β-Ga2O3/β-In0.5Ga1.5O3 on β-Al0.25Ga1.75O3(−201); an ML model of a dielectric-dependent hybrid + spin-orbit coupling (remark: this method failed a lab check); conduction band offset (β-In₀.₅Ga₁.₅O₃ relative to β-Ga₂O₃) -0.2 eV
Co2 Cr1 Fe6 Ir4 Ni3 (Cmcm); ML-r²SCAN; bulk modulus B_0 216 GPa
Ag1 As2 Th1 (112) (P4/nmm); ML-r²SCAN; r²SCAN adsorption energy of H -0.4 eV
Li1 P2 Sc1 Se6 (0001) (P3̄1c); ML-r²SCAN+rVV10; valence band maximum below the vacuum level 6.4 eV
amorphous Ge10Te90; ML-r²SCAN+D3 (remark: a learned potential made the glass); predicted E_g excluding tail states 0.9 eV
1L GeSe in contact with Au (111); ML-r²SCAN+rVV10 with HSE06 band edges (remark: this method failed a lab check); n-SBH 1.2 eV
Bi2 Cu4 Mg2 O1 (110) (I4/mmm); ML-r²SCAN+rVV10; surface formation energy 0.7 J m-2
Cu on InAs(001); ML-r²SCAN; areal energy density of the interface 1.0 J m-2
Sc₂Si₂O₇ (111) (thortveitite type) covered by Bi (0001); ML-r²SCAN+rVV10 (remark: this method failed a lab check); separation work 0.3 J m-2
Cd impurity in Al at T = 900 K; ML-r²SCAN; ΔG_seg (bulk → GB) -0.4 eV
Na3Sr8Zn4B9O27 (P212121); ML-r²SCAN (remark: without LO-TO splitting); top zone-centre optical mode 1414 cm^-1
β-RbNdMo₂O₈, magnesium substituting for neodymium (Mg_Nd); ML-r²SCAN with HSE06 band edges (remark: further charges may be stable; 4f levels left out); acceptor ionization energy (0/-) 1.6 eV
GaP₁₋ₓSbₓ (x = 0.1875)/AlAs interface (substrate: AlAs₀.₉₃₇₅P₀.₀₆₂₅(001)); ML-HSE06 + spin-orbit coupling (remark: this method failed a lab check); valence band offset (GaP₀.₈₁₂₅Sb₀.₁₈₇₅ relative to AlAs) 0.6 eV
Amm2 BaTiO3(010) on Pmc21 ScAlN2(100) [wurtzite (11-20)]; ML-r²SCAN+rVV10 with HSE06 band edges; valence band offset (BaTiO₃ relative to ScAlN₂) -2.4 eV
Ti3Al2C (P4132), (310) surface; ML-r²SCAN; vacuum work function 3.9 eV
AlAs₁₋ₓPₓ (x = 0.1875)/AlₓGa₁₋ₓAs (x = 0.3125) interface (substrate: GaP(001)); ML-HSE06 + spin-orbit coupling (remark: this method failed a lab check); valence band offset (AlAs₀.₈₁₂₅P₀.₁₈₇₅ relative to Al₀.₃₁₂₅Ga₀.₆₈₇₅As) -0.5 eV